Rough figures, taken from calculations and perturbed at random

Calculations on a Mg_Si substitution next to a potassium interstitial in alpha-quartz SiO2 (P3221) with approximate HSE06 (remark: the host may rearrange around Mg_Si–K_i(+1); Mg_Si–K_i(+1) may not be converged; the host may rearrange around Mg_Si(0)) yield a fixed-charge binding energy (q = +1) of 2.22 eV.
With approximate HSE06, we obtain for one Zn atom in place of a host Ga atom as a nearest neighbour of Mg substituting for Ga in beta-Ga2O3 a transition level above valence band (0/-1) of 0.45 eV.
With approximate HSE06, we obtain for Zr substituting for Hf in the first coordination shell of the Ti-on-Hf substitution in o-HfO2 (Pca21) a binding energy (Fermi level at mid-gap) of -0.1 eV.
Calculations on B on Ga's site next to a vacancy of As in zinc-blende GaAs with approximate HSE06 (remark: B_Ga–v_As can rearrange into a lower defect; v_As can rearrange into a lower defect) yield a binding energy (positive if they attract) (B_Ga(0) + v_As(+1) → B_Ga–v_As(+1)) of 0.33 eV.
With approximate HSE06, we obtain for Ca on Al's site in wurtzite AlN (P63mc) a transition level for +1/0 relative to the VBM of 0.99 eV.
With approximate HSE06, we obtain for a complex of Mg replacing a Si atom and substitutional Mg on the Si sublattice in β-Si3N4 (remark: the host may rearrange around Mg_Si–Mg_Si(-1)) a thermodynamic -1/-2 level above the valence band of 2.08 eV.
With approximate HSE06, we obtain for the Al_Sn-Al_Sn pair in rutile SnO2 a -1/-2 thermodynamic level (from VBM) of 1.11 eV.
Calculations on the F_O-V_Si pair in ZrSiO4 (I41/amd) with approximate HSE06 (remark: F_O–v_Si can rearrange into a lower defect; the host may rearrange around v_Si(-1); v_Si can rearrange into a lower defect) yield a pair binding energy at total charge 0 of 2.54 eV.
Calculations on the Si-on-Hf substitution immediately neighbouring the Hf vacancy in zircon-type HfSiO4 with approximate HSE06 yield a binding energy (attraction positive) for Si_Hf(0) + v_Hf(-1) → Si_Hf–v_Hf(-1) of 2.42 eV.
Calculations on a nearest-neighbor pair of a F_i interstitial and sulfur at a nitrogen site in hexagonal GaN with approximate HSE06 (remark: F_i can rearrange into a lower defect) yield a binding energy with pair and constituents neutral of 3.11 eV.
With approximate HSE06, we obtain for substitutional zirconium on the yttrium sublattice in bixbyite Y2O3 a 0/-1 thermodynamic level (from VBM) of 5.15 eV.
With approximate HSE06, we obtain for the nearest-neighbour pair of the Nb_Zr substitutional defect and O at an interstitial site in monoclinic ZrO2 (remark: Nb_Zr–O_i(-3) is lower with its parts further apart; the host may rearrange around Nb_Zr–O_i(-3)) a thermodynamic charge transition level (-2/-3) from the valence band of 4.95 eV.
With approximate r2SCAN, we obtain for the Li interstitial, q = +1 in GeO2 (P42/mnm) (rutile) a diffusion barrier (along [0 0 1]) of 0.06 eV.
With approximate HSE06, we obtain for In on Si's site next to interstitial Fe in silicon a binding energy (positive if they attract) (Fermi level at the valence band's top) of 0.61 eV.
With approximate HSE06, we obtain for N at an O site paired with a V_La vacancy in rhombohedral LaAlO3 an association energy for N_O(+3) + v_La(-2) → N_O–v_La(+1) of 3.9 eV.
With approximate HSE06, we obtain for an interstitial H atom in the first coordination shell of Sn occupying one In site in crystalline InGaZnO4, with Ga and Zn ordered in rows a pair binding energy for a Fermi level at the valence band's top of -0.39 eV.